Machine-learning estimates, not calculations

crystal  method  work of separation [J/m²]
cubic ZnS (110) on monoclinic MnPS3 (001)  surrogate r²SCAN+rVV10  0.2